GaAlAg [F-43m, No. 216]; ML-r2SCAN; elastic shear modulus: 19.2 GPa
Si8H10Cl2MnN4O2 [C2/c, No. 15]; ML-r²SCAN+rVV10; elastic shear modulus: 10.2 GPa